Rough figures, taken from calculations and perturbed at random

## crystalline InGaZnO4, with Ga and Zn ordered in rows, Zn vacancy with one Al atom in place of a host Zn atom as its nearest neighbour
approximate HSE06 results
remark: the host may rearrange around Al_Zn–v_Zn(+2); a lower state of Al_Zn–v_Zn(+2) may be missing; the host may rearrange around v_Zn(+1); a lower state of v_Zn(+1) may be missing
binding energy of the +2 complex: 0.29 eV

## silicon, bismuth at a silicon site beside bismuth substituting for silicon
approximate HSE06 results
binding energy (attraction positive) for Bi_Si(0) + Bi_Si(+1) → Bi_Si–Bi_Si(+1): 0.03 eV